According to ML-DFT-r2SCAN, a neutral lanthanum-site vacancy (VLa) in filled skutterudite LaFe4Sb12 (La-rich growth conditions) has a defect formation enthalpy ΔH_f of 3.97 eV.
At the ML-DFT-r2SCAN level, a neutral arsenic-site vacancy (VAs) in AsPPbO5 (space group Pnna, orthorhombic) (As-rich growth conditions) shows a defect formation enthalpy ΔH_f of 5.97 eV.
According to ML-DFT-r2SCAN, a neutral lanthanum-site vacancy (VLa) in La2O2(TiO3) (space group C2/c, monoclinic) (La-rich growth conditions) has a defect formation enthalpy ΔH_f of 13.00 eV.
At the ML-DFT-r2SCAN level, a neutral carbon-site vacancy (v_C) in Ru2V2C3 (space group R-3m, rhombohedral) (C-rich growth conditions) shows a defect formation enthalpy ΔH_f of -0.15 eV.
According to ML-DFT-r2SCAN, a neutral As vacancy in CoAs (space group Pnma) (As-rich) has a defect formation enthalpy ΔH_f of 1.65 eV.
At the ML-r2SCAN+U level, a neutral Ti vacancy in SrFe3Ti4O12 (space group Im-3) (Ti-rich) shows a defect formation enthalpy ΔH_f of 8.21 eV.
At the ML-DFT-r2SCAN level, a neutral O vacancy in Ho2Ti2O7 (space group Fd-3m) (O-rich) shows a defect formation enthalpy ΔH_f of 5.51 eV.
At the ML-DFT-r2SCAN level, a neutral nickel-site vacancy (VNi) in MnZn3Fe3Ni4Ir5 (space group I-4m2, tetragonal) (Ni-rich growth conditions) shows a defect formation enthalpy ΔH_f of 1.27 eV.
According to ML-DFT-r2SCAN, a neutral manganese-site vacancy (VMn) in MoIn2MnAl2 (space group P4mm, tetragonal) (Mn-rich growth conditions) has a defect formation enthalpy ΔH_f of 1.04 eV.
According to ML-DFT-r2SCAN, a neutral oxygen-site vacancy (VO) in Ca8As5Mg3O24 (space group Pm-3m, cubic) (O-rich growth conditions) has a defect formation enthalpy ΔH_f of -0.09 eV.
According to ML-DFT-r2SCAN, a neutral tantalum-site vacancy (VTa) in Ta3B4 (space group Immm, orthorhombic) (Ta-rich growth conditions) has a defect formation enthalpy ΔH_f of 2.20 eV.
According to ML-DFT-r2SCAN, a neutral silver-site vacancy (VAg) in Tb2PtAg (space group Fm-3m, cubic) (Ag-rich growth conditions) has a defect formation enthalpy ΔH_f of 0.66 eV.
At the ML-DFT-r2SCAN level, a neutral Sr vacancy in Sr2SnGe2 (space group Cmmm) (Sr-rich) shows a defect formation enthalpy ΔH_f of 2.57 eV.
At the ML-DFT-r2SCAN level, a neutral palladium-site vacancy (VPd) in Ba15Mg4Cu5Pd16 (space group Cmmm, orthorhombic) (Pd-rich growth conditions) shows a defect formation enthalpy ΔH_f of 0.83 eV.
According to ML-r2SCAN+rVV10, a neutral germanium-site vacancy (VGe) in Ge2Se5 (space group I41cd, tetragonal) (Ge-rich growth conditions) has a defect formation enthalpy ΔH_f of 1.71 eV.
According to ML-DFT-r2SCAN, a neutral barium-site vacancy (VBa) in BaIn3 (space group Cmce, orthorhombic) (Ba-rich growth conditions) has a defect formation enthalpy ΔH_f of 2.61 eV.
At the ML-DFT-PBEsol level, a neutral nitrogen-site vacancy (VN) in MgTi4C3N2 (space group C2/m, monoclinic) (N-rich growth conditions) shows a defect formation enthalpy ΔH_f of 2.56 eV.
According to ML-r2SCAN+rVV10, a neutral Te vacancy in HgZn3Te4 (space group P-43m) (Te-rich) has a defect formation enthalpy ΔH_f of 2.19 eV.
According to ML-DFT-r2SCAN, a neutral barium-site vacancy (VBa) in BaZnSb2 (space group P-4m2, tetragonal) (Ba-rich growth conditions) has a defect formation enthalpy ΔH_f of 4.03 eV.
At the ML-DFT-r2SCAN level, a neutral palladium-site vacancy (VPd) in PdAu6In (space group P-6m2, hexagonal) (Pd-rich growth conditions) shows a defect formation enthalpy ΔH_f of 0.59 eV.
According to ML-r2SCAN+U, a neutral lead-site vacancy (VPb) in Li2Si2PbO6 (space group Pmmm, orthorhombic) (Pb-rich growth conditions) has a defect formation enthalpy ΔH_f of 6.14 eV.
At the ML-DFT-PBEsol level, a neutral nitrogen-site vacancy (VN) in La3GaN (space group Pm-3m, cubic) (N-rich growth conditions) shows a defect formation enthalpy ΔH_f of 3.88 eV.
At the ML-DFT-r2SCAN level, a neutral scandium-site vacancy (VSc) in Sc2LiSi (space group C2, monoclinic) (Sc-rich growth conditions) shows a defect formation enthalpy ΔH_f of 1.87 eV.
At the ML-DFT-r2SCAN level, a neutral S vacancy in Mg2TiS4 (space group Imma) (S-rich) shows a defect formation enthalpy ΔH_f of 2.36 eV.
At the ML-DFT-r2SCAN level, a neutral H vacancy in Ba2C6H3 (space group P-3m1) (H-rich) shows a defect formation enthalpy ΔH_f of 1.34 eV.
According to ML-DFT-r2SCAN, a neutral Ni vacancy in NiPt3 (space group P4/mmm) (Ni-rich) has a defect formation enthalpy ΔH_f of 1.11 eV.
According to ML-DFT-r2SCAN, a neutral silicon-site vacancy (VSi) in Sr2Si5N8 (space group Cc, monoclinic) (Si-rich growth conditions) has a defect formation enthalpy ΔH_f of 9.19 eV.
According to ML-DFT-r2SCAN, a neutral silver-site vacancy (VAg) in YAg2Si2 (space group I4/mmm, tetragonal) (Ag-rich growth conditions) has a defect formation enthalpy ΔH_f of 0.81 eV.
At the ML-r2SCAN+U level, a neutral O vacancy in FeAs2O6 (space group P-31m) (O-rich) shows a defect formation enthalpy ΔH_f of 4.00 eV.
At the ML-DFT-r2SCAN level, a neutral silver-site vacancy (VAg) in silver hexafluoroarsenate (space group Ia-3, cubic) (Ag-rich growth conditions) shows a defect formation enthalpy ΔH_f of 1.51 eV.
According to ML-DFT-r2SCAN, a neutral S vacancy in Li3SbS4 (space group I-42m) (S-rich) has a defect formation enthalpy ΔH_f of 1.26 eV.
At the ML-r2SCAN+rVV10 level, a neutral S vacancy in BiAsS3 (space group P21) (S-rich) shows a defect formation enthalpy ΔH_f of 1.09 eV.